Output of a DFT surrogate (not simulated directly):

Within ML-PBEsol, the (111) surface of Ho2Pt (space group Pnma) is found to have a surface energy of 1.27 J/m2.
Within ML-r2SCAN, Ti2NbB4 (space group Imm2, no. 44) is found to have an electrical resistivity at 300 K of 10.8 micro-ohm cm.
Within ML-r2SCAN, amorphous AlSiTiOxNy (Al:Si:Ti = 59:36:5, O:N = 63:37) (remark: a learned potential made the glass) is found to have an E_form of -2.30 eV atom⁻¹.
Within ML-r2SCAN, the Si–Zn antisite pair in ZnSiO3 (space group R3c, no. 161) (charge: 0) is found to have a formation energy of a close antisite pair of 2.12 eV.
Within ML-HSE06, Zr on Y's site in BaY2O4 (space group Pnma) (remark: further charges may be stable) is found to have a transition level ε(1+/0) measured from the VBM of 4.74 eV.
CoPd14Al (space group Amm2, no. 38) was studied in ML-r2SCAN, where its formation energy equals -0.14 eV atom⁻¹.
Within ML-r²SCAN+D4, LiCuI4(100) surface (space group C2/m, no. 12) is found to have a surface energy of 0.13 J/m2.
InP0.9375Sb0.0625/In0.75Al0.25P on Ge(110) was studied in ML-HSE06 + spin-orbit coupling (remark: this method failed a lab check), where its conduction band offset (In0.75Al0.25P relative to InP0.9375Sb0.0625) equals 0.40 eV.
Mn3N2 (space group I4/mmm, no. 139) was studied in ML-r2SCAN, where its direction-averaged coefficient of linear thermal expansion (CLTE) at 300 K equals 10.0 10⁻⁶/K.
Cu2MgAl3PS5 (space group P-4, no. 81) was studied in ML-r2SCAN, where its modulus of elasticity in shear equals 34.9 GPa.
Within ML-r2SCAN, MgGa2Se4 (space group Fd-3m, no. 227) (at 300 K) is found to have a phonon thermal conductivity of the isotopically pure crystal of 2.77 W/mK.
Within ML-r2SCAN, Nb6FePd (space group I4/mmm, no. 139) is found to have an electrical resistivity at 300 K of 34.6 micro-ohm cm.
Within ML-r2SCAN, the GaAs(001)–ZrN interface is found to have a specific interface energy γ_i of 1.38 J/m2.
LaGaO3(120) (orthorhombic perovskite type) covered by K(110) was studied in ML-r²SCAN+rVV10 with HSE06 band edges, where its Schottky barrier to the conduction band equals 1.50 eV.
Within ML-r²SCAN+rVV10 with HSE06 band edges, a film of K2MgH4(001) on Lu2SiO5(10-1) is found to have a valence band offset (K2MgH4 relative to Lu2SiO5) of 2.16 eV.
Zr2Ag on SiGe(001) was studied in ML-r2SCAN, where its specific interface energy γ_i equals -1.09 J/m2.